compound & space group & functional & E(VB) − E(VB−1) [eV] \\
\hline
KBS$_2$O$_8$ & P1 & ML-r2SCAN & 0.039 \\
barium scandium titanium nitride BaSc$_2$TiN$_4$ & Cmcm & ML-r2SCAN & 0.018 \\
Ca$_3$As$_6$O$_6$N$_8$ & P$\bar{3}$ & ML-r2SCAN & 0.242 \\
Ac$_3$CeGaN$_5$F & P$\bar{1}$ & ML-r2SCAN+rVV10 & 0.080 \\
Ni2In-type SrH$_2$ & - & ML-r2SCAN & 1.353 \\
ZrP2Se8 & P-4n2 & ML-r2SCAN+rVV10 & 0.006 \\
ZnIn$_2$TeO$_6$ & C2/c & ML-r2SCAN & 0.016 \\
Li$_2$Be$_6$Ga$_2$AsRh$_2$I$_{11}$ & C2/m & ML-r2SCAN+rVV10 & 0.191 \\
rubidium sodium osmium oxide Rb$_3$NaOsO$_6$ & R$\bar{3}$c & ML-r2SCAN & 0.001 \\
lead mercury neptunium bromide PbHgNpBr$_6$ & P$\bar{3}$1c & ML-r2SCAN+rVV10 & 0.096 \\
rubidium yttrium neptunium sulfide Rb$_4$Y$_3$NpS$_8$ & Pnc2 & ML-r2SCAN+rVV10 & 0.004 \\
cadmium gold fluoride CdAu$_2$F$_8$ & Pnnm & ML-r2SCAN & 0.001 \\